Estimates for ideal, clean interfaces

[ML-estimated r²SCAN+rVV10] film of FeSi(100) (P2_13) on Na3OCl(100) (Pm-3m): ideal work of separation = 1.91 J m-2
[ML-estimated r²SCAN+rVV10] film of Sc2C(0001) (P-3m1) on SnNb2O6(100) (C2/c) (remark: this method failed a lab check: work of separation): ideal work of separation = 1.49 J m-2
[ML-estimated r²SCAN+rVV10] Os(0001) on BaWO4(101) (scheelite structure) (remark: this method failed a lab check: a work of adhesion's change between two substrates): ideal work of separation = 0.64 J m-2
[ML-estimated r²SCAN+rVV10] P63/mmc Co(0001) on Pnma BaCO3(100) (remark: this method failed a lab check: work of separation): ideal work of separation = 0.51 J m-2
[ML-estimated r²SCAN+rVV10] film of Nb6C5(11-1) (C2/m) on TaAs(103) (I4_1md): ideal work of separation = 2.66 J m-2
[ML-estimated r²SCAN+rVV10] film of LaAlO3(01-12) (R-3c) on InPO4(011) (Cmcm): ideal work of separation = 1.73 J m-2
[ML-estimated r²SCAN+rVV10] film of Th(110) (Fm-3m) on NbAs(103) (I4_1md): ideal work of separation = 2.81 J m-2
[ML-estimated r²SCAN+rVV10] film of Au(110) (Fm-3m) on CaGeN2(110) (I-42d) (remark: this method failed a lab check: work of separation): ideal work of separation = 1.39 J m-2